According to ML-DFT (r2SCAN), SmSi3N5 (P212121) has a hole Frohlich coupling of 3.9. At the ML-DFT (r2SCAN) level, Ag2MnSiS4 (I-42m) shows an electron polaron binding of 25 meV.